Learned estimates of DFT results for possibly hypothetical materials (not calculations)

## amorphous 52Al2O3-37Ta2O5-11Ga2O3 (mol%)
an ML model of a learned potential results
mass density: 5.11 g/cc

## amorphous Sb12As9Se10S69
an ML model of a learned potential results
mass density: 3.07 g/cc

## amorphous As35Sb20Te40Ga5
an ML model of a learned potential results
mass density: 5.57 g/cc

## amorphous Si48La45Y7 oxide
an ML model of a learned potential results
mass density: 4.55 g/cc

## amorphous Ta57Si43 oxide
an ML model of a learned potential results
mass density: 4.80 g/cc

## amorphous Al32As30Sr28Ti10 oxynitride with 17% N
an ML model of a learned potential results
mass density: 3.84 g/cc

## amorphous 30.3Al2O3-40MgO-22.1SiO2-7.6La2O3 (mol%)
an ML model of a learned potential results
mass density: 3.32 g/cc

## amorphous 47.1Al2O3-39.7SiO2-13.2MgO (mol%)
an ML model of a learned potential results
mass density: 2.71 g/cc

## amorphous 73SiO2-27TiO2 (mol%)
an ML model of a learned potential results
mass density: 2.48 g/cc

## amorphous Pt24Ge11Se65
an ML model of a learned potential results
mass density: 4.47 g/cc

## amorphous Ge17As9Se74
an ML model of a learned potential results
mass density: 4.00 g/cc

## amorphous La0.49Si0.22Mg0.22Ti0.07O1.06N0.317
an ML model of a learned potential results
mass density: 4.96 g/cc